Estimates, from a fitted model

# ML-estimated melting point T_m [K]; ML-estimated Young's modulus [gigapascals]; ML-estimated bulk modulus K [GPa]
Cr1 Gd3 N7: 1865 190 150
Be2 Mn3: 1577 230 130
FePtB: 1440 200 230
Nd3 Se4: 2088 80 78
Sr0.3Ta0.7N: 2679 380 260
Bi1 Cu2 O6 V1: 1232 80 64
Cu1 Sb1 Zn1 [F-43m]: 954 80 75
In2 Li7: 709 29 24
Au1 P3: 1128 100 75
Mg9 O18 Te5 [Cmc21]: 1412 100 70
Ce1 Na8 O6: 1287 90 58
Si1 Y2: 2063 110 69
Cl9 Dy1 K2 Re1: 723 20 17
Ga1 Zn2: 528 90 74
Ag1 Tl1: 640 29 52
Cl14 Hg1 Rb4 Te2: 797 19 16
ordered Ba1.5Sr0.5RuO4: 1817 130 120
Ge3 Rh5: 1618 190 200
Li2 O7 Se2: 638 49 32
Na2In2Hg3Br14: 565 15 14
Bi2 O5 Ti1: 1336 100 58
Rb3Ba2Ga3H16: 731 28 17
InTe0.792O0.198: 893 39 34
I3 N1: 306 14 8
Ag1 S4 Sc1 Sn1: 1300 63 71
Br2 I3 Rb1: 431 11 9
As2 Se6 Si1 Tl2 [P-3]: 672 26 22
Ho0.1Pr0.9 [Fm-3m]: 1185 40 31
Ba2 Ga1: 877 20 18
O14 Rb3 Ta5: 1854 170 120
PdC2F6: 347 15 11
As2 F13 Tl1: 356 19 15